Machine-learning estimates for materials that may not exist

According to ML-r2SCAN+rVV10, Zn(0001) on La-ended La2SiO5(010) (X1 oxyorthosilicate structure) (remark: this method failed a lab check) has an ideal work of separation of 0.7 J m⁻². According to ML-r2SCAN+rVV10, Rh(111) on top of X2 oxyorthosilicate-type Y$_2$SiO$_5$(001) (remark: this method failed a lab check) has an ideal work of separation of 1.2 J m⁻². According to ML-r2SCAN+rVV10, Zr(0001) on top of rhombohedral perovskite-type LaAlO$_3$(11$\bar{2}$0) (remark: this method failed a lab check) has an ideal work of separation of 2.2 J m⁻². At the ML-r2SCAN+rVV10 level, Tl(0001) on top of berlinite-type AlPO$_4$(10$\bar{1}$2) (remark: this method failed a lab check) shows an ideal work of separation of 0.2 J m⁻². According to ML-r2SCAN+rVV10, Au(111) on top of α-MoB-type WB(110) (remark: this method failed a lab check) has an ideal work of separation of 2.5 J m⁻². At the ML-r2SCAN+rVV10 level, Ir(001) on LaOBr(001) (matlockite structure) (remark: this method failed a lab check) shows an ideal work of separation of 0.7 J m⁻². According to ML-r2SCAN+rVV10, In(101) on top of N-terminated antiperovskite-type Ti$_3$AlN(111) (remark: this method failed a lab check) has an ideal work of separation of 1.7 J m⁻². According to ML-r2SCAN+rVV10, Ir(001) on ZnF2(100) (rutile structure) (remark: this method failed a lab check) has an ideal work of separation of 0.9 J m⁻². At the ML-r2SCAN+rVV10 level, Pd(001) on Pd2Si(10−11) (Fe2P structure) (remark: this method failed a lab check) shows an ideal work of separation of 3.3 J m⁻². At the ML-r2SCAN+rVV10 level, Hf(0001) on top of rock salt-type NaCl(110) (remark: this method failed a lab check) shows an ideal work of separation of 0.7 J m⁻². At the ML-r2SCAN+rVV10 level, NiAl(110) on Sr2TiO4(001) (K2NiF4 structure) (remark: this method failed a lab check) shows an ideal work of separation of 1.2 J m⁻². At the ML-r2SCAN+rVV10 level, Ag(001) on LaPO4(010) (monazite structure) (remark: this method failed a lab check) shows an ideal work of separation of 0.5 J m⁻². At the ML-r2SCAN+rVV10 level, Ca(001) on top of rhombohedral MoB2-type MoB$_2$(10$\bar{1}$4) (remark: this method failed a lab check) shows an ideal work of separation of 2.4 J m⁻². According to ML-r2SCAN+rVV10, CuZn(110) on top of fluorite-type BaF$_2$(110) (remark: this method failed a lab check) has an ideal work of separation of 0.4 J m⁻². According to ML-r2SCAN+rVV10, Ag(111) on TiAl-ended Ti3AlC(111) (antiperovskite structure) (remark: this method failed a lab check) has an ideal work of separation of 3.0 J m⁻². According to ML-r2SCAN+rVV10, Sb(0001) on Mo-ended Mo3Si(001) (A15 structure) (remark: this method failed a lab check) has an ideal work of separation of 1.9 J m⁻².